Learned estimates of DFT results for possibly hypothetical materials (not calculations).

ML-HSE06 + SOC run on InAlAs (In content 43.75%)–InAlSb (In content 25%) heterointerface (substrate: InP₀.₇₅Sb₀.₂₅(001)) (remark: this method failed a lab check) finished: CBO (second layer − the first layer) = 0.61 eV
ML-HSE06 + SOC run on In₀.₀₆₂₅Al₀.₉₃₇₅As₀.₆₈₇₅Sb₀.₃₁₂₅–In₀.₆₈₇₅Ga₀.₃₁₂₅As₀.₅P₀.₅ heterointerface (substrate: CdS₀.₆₂₅Se₀.₃₇₅(110)) (remark: this method failed a lab check) finished: CBO (second layer − the first layer) = -0.88 eV
ML-HSE06 + SOC run on AlGaAs (Al content 68.75%)–AlAsP (P content 50%) heterointerface (substrate: GaAs₀.₁₈₇₅P₀.₈₁₂₅(001)) (remark: this method failed a lab check) finished: CBO (second layer − the first layer) = -0.24 eV
ML-HSE06 + SOC run on In₀.₀₆₂₅Al₀.₀₆₂₅Ga₀.₈₇₅N–InAlN (In content 12.5%) heterointerface (substrate: GaN(0001)) (remark: this method failed a lab check) finished: CBO (second layer − the first layer) = 0.75 eV
ML-HSE06 + SOC run on Ge–Al₀.₆₈₇₅Ga₀.₃₁₂₅P₀.₈₁₂₅Sb₀.₁₈₇₅ heterointerface (substrate: GaAs(110)) (remark: this method failed a lab check) finished: CBO (second layer − the first layer) = -0.03 eV
ML-HSE06 + SOC run on In₀.₅Al₀.₅As₀.₆₈₇₅P₀.₃₁₂₅–Al₀.₅₆₂₅Ga₀.₄₃₇₅As₀.₄₃₇₅Sb₀.₅₆₂₅ heterointerface (substrate: InAs₀.₇₅P₀.₂₅(001)) (remark: this method failed a lab check) finished: CBO (second layer − the first layer) = 0.39 eV
ML-HSE06 + SOC run on In₀.₂₅Al₀.₆₂₅Ga₀.₁₂₅As₀.₀₆₂₅Sb₀.₉₃₇₅–InAsP (P content 56.25%) heterointerface (substrate: InP(001)) (remark: this method failed a lab check) finished: CBO (second layer − the first layer) = -0.79 eV
ML-HSE06 + SOC run on In₀.₆₂₅Al₀.₃₇₅As₀.₆₈₇₅P₀.₃₁₂₅–InAlAs (In content 12.5%) heterointerface (substrate: In₀.₃₇₅Ga₀.₆₂₅As(001)) (remark: this method failed a lab check) finished: CBO (second layer − the first layer) = 0.21 eV
ML-HSE06 + SOC run on In₀.₁₈₇₅Al₀.₃₁₂₅Ga₀.₅P–GaAsP (P content 6.25%) heterointerface (substrate: GaAs(001)) (remark: this method failed a lab check) finished: CBO (second layer − the first layer) = -0.05 eV
ML-HSE06 + SOC run on Al₀.₈₇₅Ga₀.₁₂₅As₀.₁₈₇₅P₀.₆₈₇₅Sb₀.₁₂₅–GaAsSb (Sb content 6.25%) heterointerface (substrate: GaP(001)) (remark: this method failed a lab check) finished: CBO (second layer − the first layer) = 0.43 eV
ML-HSE06 + SOC run on AlAs0.9375Sb0.0625/Hg0.125Cd0.875S0.9375Se0.0625 on GaAs(110) (remark: this method failed a lab check) finished: CBO (second layer − the first layer) = -0.91 eV
ML-HSE06 + SOC run on ZnMgS (Zn content 18.75%)–GaP heterointerface (substrate: GaP(001)) (remark: this method failed a lab check) finished: CBO (second layer − the first layer) = -0.07 eV
ML-HSE06 + SOC run on In₀.₅₆₂₅Al₀.₄₃₇₅As₀.₂₅P₀.₇₅–GaAsSb (Sb content 6.25%) heterointerface (substrate: GaAs(001)) (remark: this method failed a lab check) finished: CBO (second layer − the first layer) = -0.30 eV
ML-HSE06 + SOC run on GaAs–ZnSSe (Se content 37.5%) heterointerface (substrate: GaAs(001)) (remark: this method failed a lab check) finished: CBO (second layer − the first layer) = 0.16 eV
ML-HSE06 + SOC run on In0.4375Al0.5625As/AlAs0.5625Sb0.4375 on InP(110) (remark: this method failed a lab check) finished: CBO (second layer − the first layer) = 0.30 eV
ML-HSE06 + SOC run on InAlSb (In content 81.25%)–InAlSb (In content 62.5%) heterointerface (substrate: In₀.₉₃₇₅Ga₀.₀₆₂₅Sb(001)) (remark: this method failed a lab check) finished: CBO (second layer − the first layer) = 0.18 eV